At the ML-r2SCAN+rVV10 level, the (212) facet of YTlBi$_2$ [No. 123] shows a WF of 3.93 eV.
At the ML-r²SCAN level, Zr3Sc6Si8H4Ir21 [C2/m] shows a formation energy per atom of -0.93 eV per atom.
At the ML-r²SCAN level, the CaSi$_2$/diamond (111) metal-semiconductor junction shows an interfacial energy of 2.78 J/m^2.
According to ML-r2SCAN+rVV10, Re$_2$Se$_3$BrCl$_9$ [No. 14] has a B$_0$ of 14.1 GPa.
At the ML-HSE06 level, Cs$_2$PdTe$_3$O$_{12}$ [No. 166] shows an estimated electronic band gap of 2.64 eV.
At the ML-HSE06+SOC level, the In$_{0.125}$Ga$_{0.875}$As–In$_{0.3125}$Ga$_{0.6875}$P heterointerface, coherently strained to (001)-oriented In$_{0.375}$Ga$_{0.625}$As (remark: this method failed a lab check) shows a valence-band offset (In$_{0.125}$Ga$_{0.875}$As minus In$_{0.3125}$Ga$_{0.6875}$P) of 0.30 eV.
At the ML-DD-RSH-CAM with spin-orbit coupling level, TlGaO$_3$ [No. 54] shows an estimated electronic band gap of 2.68 eV.
According to ML-r2SCAN+rVV10, La5Sb3 [P63/mcm] (remark: without LO-TO splitting) has a top zone-centre optical mode of 150 1/cm.
At the ML-r2SCAN+rVV10 with HSE06 band edges level, Pb (111) on a Ca$_4$P$_2$O (001) substrate (remark: this method failed a lab check) shows a φ$_{Bn}$ of 0.63 eV.
At the ML model of the study of adsorption in HSE06+D4 (starting from r2SCAN's structures) level, the (001) surface of Co3Ni5 [P4/mmm] shows a nitrogen adsorption energy E$_{ads}$ at the HSE06-D4 level of -0.53 eV.
According to ML-r2SCAN+rVV10, the (010) surface of In3SbTe2S [Cm] has a valence band maximum below the vacuum level of 5.30 eV.
According to ML-HSE06, Rb$_3$PbCl$_5$ [No. 62] has an optical permittivity ε$_{opt}$ of 2.80.
According to ML-r2SCAN+rVV10, amorphous La$_2$O$_3$-WO$_3$ (40 mol% WO$_3$, balance La$_2$O$_3$) (remark: a learned potential made the glass) has a formation energy E$_f$ of -3.33 eV per atom.
According to ML-r2SCAN+rVV10 with HSE06 band edges, GaSb (110) grown on NaI (100) has a valence-band offset (GaSb minus NaI) of 1.99 eV.
According to ML-r2SCAN+rVV10, the (11-26) surface of BaBiTe3 [R-3] has a surface energy per unit area of 0.34 J/m^2.
At the ML-HSE06 level, the point defect $\mathrm{F_{Te}}$ in SnHgZn$_2$Te$_4$ [No. 121] (remark: further charges may be stable) shows a (+1/0) charge transition level above the VBM of 0.55 eV.
At the ML-HSE06 level, Ca on O's site in CoO2 [Pa-3] (remark: further charges may be stable) shows a (+1/0) charge transition level above the VBM of 1.84 eV.
According to ML-r2SCAN+D4, NaLa5Mo7S22 [P63/mmc] (temperature: 300) has a lattice contribution to the thermal conductivity at 300 K (directional average, single isotope per element, r2SCAN + BTE) of 1.98 W/(m·K).
According to ML-r²SCAN, Pd$_6$Cu$_2$Zn [No. 12] has a plasma frequency ω$_p$ of 4.26 eV.
According to ML-HSE06, the (11-23) facet of buetschliite-type K$_2$Mn(SeO$_3$)$_2$ (from the bulk band edges) has a valence band maximum below the vacuum level of 5.44 eV.
At the ML-r2SCAN+rVV10 level, Rb4InI5 [I4] shows an estimated electronic band gap of 3.21 eV.
According to ML-HSE06, the point defect $\mathrm{Ca_{Al}}$ in Ca$_3$Al$_{14}$O$_{24}$ [No. 8] (remark: further charges may be stable) has a (0/-1) charge transition level above the VBM of 0.89 eV.
At the ML-r2SCAN+rVV10 level, bilayer V$_2$PdSe$_6$ (remark: this method failed a lab check) shows a W$_{sep}$ of 0.378 J/m^2.
At the ML-r2SCAN+rVV10 level, Rb$_2$HgCdCl$_6$ [No. 87] shows a hole effective mass m$_p$* of 0.90 mₑ.